Machine-learning estimates, not calculations

According to ML-estimated r²SCAN+rVV10, P21/m MoTe2(001) on Pnma IrSi(010) has an ideal work of separation of 1.29 J m-2.
At the ML-estimated r²SCAN+rVV10 level, cubic Cs2TeBr6(111) with a monoclinic PbTi3O7(001) overlayer shows an ideal work of separation of 0.48 J m-2.
According to ML-estimated r²SCAN+rVV10, CrB-type NiB(010) with an orthorhombic HfSi(110) overlayer has an ideal work of separation of 2.54 J m-2.
According to ML-estimated r²SCAN+rVV10, γ′-Cu3Al(100) with a hexagonal LiPd(10-10) overlayer has an ideal work of separation of 3.33 J m-2.
At the ML-estimated r²SCAN+rVV10 level, the Na(110)/TiO2(101) (rutile structure) interface (remark: this method failed a lab check: a work of adhesion's change between two substrates) shows an ideal work of separation of 1.2 J m-2.
At the ML-estimated r²SCAN+rVV10 level, the Ca(111)/V2O5(001) (shcherbinaite type) interface (remark: this method failed a lab check: a work of adhesion's change between two substrates) shows an ideal work of separation of 3.49 J m-2.
According to ML-estimated r²SCAN+rVV10, cubic Nb3Al2C(100) with a face-centered cubic Ni(100) overlayer has an ideal work of separation of 4.41 J m-2.
At the ML-estimated r²SCAN+rVV10 level, Pm-3m KZnF3(110) on P4/nmm LaCuOSe(102) shows an ideal work of separation of 0.99 J m-2.
According to ML-estimated r²SCAN+rVV10, fcc Pt(111) with a tetragonal PaAs2(001) overlayer has an ideal work of separation of 3.23 J m-2.
According to ML-estimated r²SCAN+rVV10, orthorhombic HfTe5(010) with a hexagonal Ta4AlC3(0001) overlayer has an ideal work of separation of 1.96 J m-2.
At the ML-estimated r²SCAN+rVV10 level, cubic SrF2(110) with a D03 LaMg3(100) overlayer (remark: this method failed a lab check: work of separation) shows an ideal work of separation of 0.56 J m-2.
At the ML-estimated r²SCAN+rVV10 level, hexagonal WS2(0001) with a tetragonal CoPt(001) overlayer (remark: this method failed a lab check: work of separation) shows an ideal work of separation of 1.61 J m-2.
According to ML-estimated r²SCAN+rVV10, β-MoTe2(001) with an A15 Cr3Si(111) overlayer has an ideal work of separation of 1.84 J m-2.
At the ML-estimated r²SCAN+rVV10 level, cubic LaPt2(100) with a cubic Laves phase NdPt2(110) overlayer shows an ideal work of separation of 3.24 J m-2.
According to ML-estimated r²SCAN+rVV10, the Sr(111)/TiC(110) (rock salt type) interface (remark: this method has passed no lab check, and failed one on pairs that react) has an ideal work of separation of 2.41 J m-2.
According to ML-estimated r²SCAN+rVV10, Pm-3m TiRu(100) on P21/m TaSe3(10-1) has an ideal work of separation of 2.84 J m-2.
According to ML-estimated r²SCAN+rVV10, chalcopyrite-type CuPN2(100) with an orthorhombic NiGe(101) overlayer (remark: this method failed a lab check: work of separation) has an ideal work of separation of 2.53 J m-2.
At the ML-estimated r²SCAN+rVV10 level, monoclinic SrGa4O7(001) with a hexagonal NbAu2(10-10) overlayer (remark: this method failed a lab check: work of separation) shows an ideal work of separation of 2.84 J m-2.
At the ML-estimated r²SCAN+rVV10 level, monoclinic As2S3(010) with a rock-salt GdSb(100) overlayer (remark: this method failed a lab check: work of separation) shows an ideal work of separation of 0.91 J m-2.
At the ML-estimated r²SCAN+rVV10 level, L21 Co2FeAl(110) with a L21 Co2FeSi(111) overlayer shows an ideal work of separation of 4.52 J m-2.
According to ML-estimated r²SCAN+rVV10, cubic ZnSe(111)A with a trigonal Li2CeP2(0001) overlayer has an ideal work of separation of 0.87 J m-2.
According to ML-estimated r²SCAN+rVV10, β-Mo2N(100) with a tetragonal Co2B(101) overlayer has an ideal work of separation of 3.85 J m-2.
At the ML-estimated r²SCAN+rVV10 level, hexagonal AlN(0001)A with a cubic Rb2Te(111) overlayer shows an ideal work of separation of 0.81 J m-2.
According to ML-estimated r²SCAN+rVV10, cubic Si(111) with a hexagonal ZnO(0001)A overlayer has an ideal work of separation of 2.75 J m-2.